Nd$_4$Sc$_3$InO$_{12}$ [C2/c, no. 15] by ML-r²SCAN -> electron polaron binding 171 meV
NiPd2As4 [C2/m] by ML-r²SCAN -> mean interband ε2 from 800 to 2500 nm 46.4
K2CrAu4F10 [P21/c] by ML-r2SCAN+U and HSE06 -> reflectance below the gap 0.093
Ba2Sb2Te6 [P21/c] by ML-r2SCAN+rVV10 and r2SCAN -> hole Frohlich coupling 0.96
YTeF [P2$_1$3, no. 198] by ML-DD-r2SCANH -> excess of the least direct gap over the band gap by DD-r2SCANH 0.048 eV
TbSiO$_3$ [Pnma, no. 62] by ML-r²SCAN -> vibrational free energy (100 K) 76.2 meV/atom
Sr$_2$Au$_4$Sc$_3$Ge [P$\bar{4}$m2, no. 115] by ML-r²SCAN -> permittivity at 633 nm (ε1) -4.8
ScTi$_4$N$_4$ [P2/c, no. 13] by ML-r²SCAN -> mean interband ε2 from 800 to 2500 nm 39.1
Au$_4$ZrGe [C2/c, no. 15] by ML-r²SCAN -> highest plasma frequency 4.21 eV
C12H6N2O4Sr [Pmn21] by ML-r2SCAN+rVV10 -> elastic constant (C12) 23 GPa
BaHg$_2$Br$_6$ [C222$_1$, no. 20] by ML-r2SCAN+rVV10 -> net moment 0.000 μB per atom
Ba$_2$CuTaAs$_2$ [R3m, no. 160] by ML-r2SCAN+rVV10 -> bulk over shear modulus 2.31